A fitted model's guesses for materials that may not exist (not simulated directly)

- ZnSe/Zn0.4375Cd0.1875Mg0.375S on GaAs(001): ML-HSE06 with spin–orbit coupling (remark: this method failed a lab check) electron barrier from the first layer into the second 0.06 eV
- Y4Hf3Sn9Pd4 in R-3m: ML-r2SCAN meta-GGA shear modulus 44.2 GPa
- (111) orthorhombic Ta₂Al₂H surface in Cmce: ML-DFT (PBEsol) work function 4.38 eV
- (110) tetragonal As₅Te₄ surface in I4/m: ML-RPBE adsorption energy of H by RPBE 0.24 eV